Estimated by a model fitted to DFT

Crystal & Space group & Case & Theory & Remark & Result \\
\hline
monoclinic hafnium(IV) oxide & P2_1/c, no. 14 & fluorine-sodium pair (F_i–Na_i) & ML-HSE06 & - & binding energy (energy released on pairing) for F_i^0 + Na_i^+1 → (F_i-Na_i)^+1 0.45 eV \\
gallium mononitride (GaN) & - & tantalum-vacancy pair (Ta_Ga–V_N) & ML-HSE06 & - & binding energy (energy released on pairing) for Ta_Ga^0 + V_N^+1 → (Ta_Ga-V_N)^+1 1.45 eV \\
3C-carborundum & F-43m, no. 216 & carbon-vacancy-assisted migration of carbon-site chromium, q = +1 & surrogate r²SCAN & - & migration barrier 5.57 eV \\
aluminium nitride (AlN) & - & beryllium-hydrogen pair (Be_i–H_i) & surrogate HSE06 & shallow levels aren't counted & E(-1/+1) - E_VBM 4.77 eV \\